Calculated results with some random noise added

## monoclinic HfO2 [P2_1/c], complex of a substitutional silicon impurity at the hafnium site and a substitutional calcium impurity at the hafnium site
approximate hybrid DFT (HSE06) results
remark: the host may rearrange around Ca_Hf–Si_Hf(+1); a lower state of Ca_Hf–Si_Hf(+1) may be missing; the host may rearrange around Ca_Hf–Si_Hf(0)
charge-state transition level (+/0) referenced to the VBM: 0.73 eV